# Predictions of a model fitted to DFT (not simulated directly)

Compound; Space group; Case; Functional; Remark; Result
amorphous SiO2/HfO2 with a mixed-oxide dipole layer (75% Be, 25% V); -; -; ML-r2SCAN; "a learned potential made the glass; this method failed a lab check; the HfO2 is largely crystalline"; ΔVt 0.089 V
ZrCa3N3; No. 33; -; ML-r2SCAN; -; electronic dielectric constant 7.85
Cr2AlC(0001) [P6_3/mmc]/LiI(111) [Fm-3m], coincidence cell 2; -; -; ML-r2SCAN+rVV10 with HSE06 band edges; this method failed a lab check; n-type barrier height 1.56 eV
AlGaGdLaO6; No. 4; (10-1) facet; ML-r2SCAN; -; surface formation energy 1.48 J m⁻²